ML estimates for real and hypothetical materials.

When WFeBi2 in C2/m is calculated with ML-r2SCAN+rVV10, the second-order elastic constant C13 is 22 GPa.